Values estimated by a neural network for real and hypothetical materials.

| crystal | symmetry | functional | lattice vibrational free energy at 50 K [meV/atom] |
|---|---|---|---|
| hexagonal Cu6WGeS8 | #186 | ML-DFT (r2SCAN) | 39 |